Estimated by a model fitted to DFT

YPt₃(110) grown on ScPt(110)
functional: estimated r²SCAN+rVV10
separation work: 4.12 J m-2